amorphous La40Nb30Zr27Hf3 oxide was studied in ML-r2SCAN+rVV10 (remark: a learned potential made the glass), where its volumetric mass density equals 5.71 g/cc.